Within ML-r2SCAN+rVV10, RbGaP2S7 (space group C2, no. 5) is found to have a distance to the next conduction band of 0.45 eV.
Within ML-DFT (r2SCAN), Ti3NbRu2 (space group P4/mmm, no. 123) is found to have a resistivity times mean free path of 10.2 ×10⁻¹⁶ Ω m².
Zr5ScC6 (space group C2/m) was studied in ML-DFT (r2SCAN), where its unscreened plasma energy of free electrons equals 4.35 eV.
Within ML-hybrid DFT (HSE06), Cs6H4S (space group Cmcm, no. 63) is found to have an electronic polarisability of 37.4 Å³ per formula unit.
Hf3Mg5ZnIn (space group R3m, no. 160) was studied in ML-DFT (r2SCAN), where its cohesive energy equals 3.20 eV/atom.
Within ML-DFT (r2SCAN), I2Rh5Ge4 (space group Fmmm, no. 69) is found to have an absorption of a small sphere in water (400 to 700 nm) of 14.7 μm²/μm³.
Within ML-r2SCAN+rVV10 shifted to the HSE06 gap, CsKRbAgO2 (space group P-1) is found to have an onset of direct absorption at 1 per μm of 3.24 eV.
Mn2Ag3Cu (space group Cmmm) was studied in ML-DFT (r2SCAN), where its rms Fermi velocity equals 6.61 ×10⁵ m/s.